Estimates, from a fitted model

Each compound, then its ML-estimated heat of formation [eV/atom]
Sr3P2: -1.2
ZrO0.448N0.112: -2.0
Ca13Ga2PtN12: -1.0
S3Au2: 0.00
SrHf4Zr3O15: -3.8
Fe(SbSe2)2: -0.30
ScC: -0.71
Nb2O: -1.4
ordered Ga0.5In0.5: -0.03
Si2Au: -0.03
Cs12Br10Te: -2.0
Nb4Mo2O12F13: -2.6
Zn5Si3: -0.03
MgLuAl2: -0.35
Cr4B: -0.19
GaS2H: -0.68
EuTaAlBrO5: -3.2
Li2Te2W2Cl13: -1.1
WSO4: -1.7
La2NI3: -1.9
Cs4Mg3H10: -0.35
K24Si136: -0.09
GdRe2: -0.16
Ca3Mo7: 0.15
Ge4Zn3: 0.00
Yb2Pd3Al9 (space group Cmcm, no. 63): -0.68
Sm4Ag6Te9: -0.9
Mn0.95Zn0.05Te: -0.54
TaSeCl3: -1.3
SeBr2O3 (space group P21/c, no. 14): -0.38
Fe3SiC3O11: -1.8
Ti2Al: -0.31